These calculated values have been blurred a little, so none is exact

baddeleyite-type hafnia, interstitial hydrogen atom next to an interstitial fluorine atom
functional: approximate HSE06
remark: F_i–H_i can rearrange into a lower defect; F_i(+1) can rearrange into a lower defect; F_i can rearrange into a lower defect
pairing energy (Fermi level at the host's own trapped hole's level, positive means attraction): 0.15 eV